Surrogate-model predictions

We ran surrogate r2SCAN+rVV10 on hexagonal La(0001) on a cubic GaN(100) substrate (remark: this method failed a lab check: work of separation) and found that its interfacial work of separation is 3.9 J/m^2.

We ran surrogate r2SCAN+rVV10 on C2/m NbAs2(20-1) on P4/nmm LaOF(101) (remark: this method failed a lab check: work of separation) and found that its interfacial work of separation is 0.8 J/m^2.

We ran surrogate r2SCAN+rVV10 on Ag(001)/Ta-ended Ta₂N(0001) (ε-Fe2N type) (remark: this method has passed no lab check, and failed one on pairs that react) and found that its interfacial work of separation is 3.3 J/m^2.

When Pd₂Ge(112̄1) on a La₄Ti₃O₁₂(011̄2) substrate is calculated with surrogate r2SCAN+rVV10 (remark: this method failed a lab check: work of separation), the interfacial work of separation is 1.1 J/m^2.

We ran surrogate r2SCAN+rVV10 on Mo₂N(001) on a ScSb(100) substrate and found that its interfacial work of separation is 2.8 J/m^2.

When Pm-3n Nb3Au(100) on I4/mmm TiGa3(112) is calculated with surrogate r2SCAN+rVV10, the interfacial work of separation is 3.5 J/m^2.

We ran surrogate r2SCAN+rVV10 on Al(111)/BaO(001) (rock salt type) (remark: this method failed a lab check: a work of adhesion's change between two substrates) and found that its interfacial work of separation is 1.1 J/m^2.

We ran surrogate r2SCAN+rVV10 on Fm-3m Au(111) on P-62m Pd2Ge(10-10) and found that its interfacial work of separation is 2.3 J/m^2.